# Properties predicted by machine learning

Compound; Symmetry; System; Functional; Remark; Result
Sr4GaAs3; Pmm2; -; ML-DFT-r2SCAN; -; plasma frequency ωp 1.16 eV
Sr2CaLa2O3; P4/mmm; -; ML-DFT-r2SCAN; -; plasma frequency ωp 2.94 eV
Ba2BeP2; Pmmn; -; ML-DFT-r2SCAN; -; shear modulus G 21.9 GPa
Ca3(PO4)2; R-3m; N on O's site; ML-DFT-HSE06; further charges may be stable; E(0/+1) - E_VBM 1.83 eV
Pt-Zn-Ni compound PtZnNi; F-43m; (100)-oriented surface; ML-DFT-r2SCAN; -; work function φ 4.62 eV
non-crystalline Te-Sb-Se-Ge (35 at.% Sb, 23 at.% Se and 5 at.% Ge, balance Te); -; -; ML-r2SCAN+rVV10; a learned potential made the glass; density 5.55 g/cm^3
lithium(110) on top of tantalum nitride (001) (rock salt structure); -; -; ML-r2SCAN+rVV10; this method failed a lab check; work of separation 1.83 J/m²
KSbF6; R-3; interstitial H; ML-DFT-HSE06; further charges may be stable; E(-1/0) - E_VBM 6.02 eV
gallium oxide GaO₂; Immm; -; ML-DFT-r2SCAN; -; predicted bandgap energy 1.66 eV
Pbcn W2C(101) on Fm-3m Li3Sb(110), fit 2; -; -; ML-r2SCAN+rVV10 with HSE06 band edges; this method failed a lab check; electron injection barrier 0.49 eV
lanthanum fluorocarbonate; R3; -; ML-r2SCAN+U and HSE06; -; static k value 11.9
CsHg4P3; P4/mmm; -; ML-r2SCAN+rVV10; -; isotopically pure average lattice thermal conductivity at 300 K (r2SCAN, BTE) 0.69 W/m·K